Every entry in this file is a machine-learned estimate of what the listed functional would return, not a calculated or measured result. Some random noise has been added.

For a pair made of an In vacancy and interstitial Li in CuAu-I ordered In₀.₅Ga₀.₅As (alloy with ordered site occupancy), ML-predicted HSE06 hybrid DFT gives the pair binding energy (neutral defects, positive means attraction) as 1.87 eV.
According to ML-predicted r2SCAN meta-GGA, the solute segregation energy (energy with the dopant at its preferred interface site less that with it in the semiconductor) for Sn on the Si sublattice at the interface of Si(111) with an overlayer of Ni₃Sn₄ (relaxed from COD 2106093) (remark: an idealized interface) equals -0.2 eV.
Using ML-predicted r2SCAN meta-GGA, we find that the film-substrate work of separation (including relaxation, with the impurity remaining on the surface where it is more stable) for Al(111)/B-ended HfB₂(0001) with C at a dose of 5.0e14 cm^-2 between film and substrate (remark: not checked against measurements) is 2.0 J/m².
The ML-predicted r2SCAN+rVV10 value of the relaxed work of separation (cost per unit area of detaching the film, with the impurity on the more favourable face) for the Sn(100)-on-MoN(0001) interface carrying a sheet density of 7.0e14 N atoms per cm² (remark: this method has passed no lab check, and failed one on pairs that react) is 0.8 J/m².
Estimated pairing energy for neutral defects (> 0 is attractive) for the Sn_Hf–Scᵢ complex in HfO₂ (Pca2₁) (ML-predicted HSE06 hybrid DFT): about 1.3 eV.
Within the ML-predicted HSE06 hybrid DFT approximation, the binding energy (positive if they attract) (between neutral defects) for Mn on Sc's site next to N on O's site in cubic Sc2O3 (Ia-3) takes the value about 1.68 eV.
